Estimated by a model fitted to DFT

* Pm-3m UO3(100) on F-43m BN(100): ML-predicted r²SCAN+rVV10 work of interfacial separation 1.77 J/m^2
* tetragonal Ta₂Si(211)/monoclinic HgCdO₂(11-1) junction: ML-predicted r²SCAN+rVV10 (remark: this method failed a lab check: work of separation) work of interfacial separation 2.93 J/m^2
* tetragonal BaS₃(100)/rhombohedral RbTbSe₂(11-20) junction: ML-predicted r²SCAN+rVV10 work of interfacial separation 0.59 J/m^2
* CuAu(101) on HfSiO4(100) (zircon structure): ML-predicted r²SCAN+rVV10 (remark: this method failed a lab check: a work of adhesion's change between two substrates) work of separation (WoS) 0.73 J/m^2
* rhombohedral PdCoO₂(0001)/chalcopyrite AgGaTe₂(101) junction: ML-predicted r²SCAN+rVV10 (remark: this method failed a lab check: work of separation) work of interfacial separation 2.65 J/m^2
* hexagonal SrCuAs(0001)/cubic Rb₂TeCl₆(111) junction: ML-predicted r²SCAN+rVV10 work of interfacial separation 1.2 J/m^2
* P4/mmm PdHg(101) on I4/mmm Dy2O2Te(102): ML-predicted r²SCAN+rVV10 (remark: this method failed a lab check: work of separation) work of interfacial separation 0.75 J/m^2
* face-centered cubic Ag(111)/cubic ScSe(100) junction: ML-predicted r²SCAN+rVV10 work of interfacial separation 1.06 J/m^2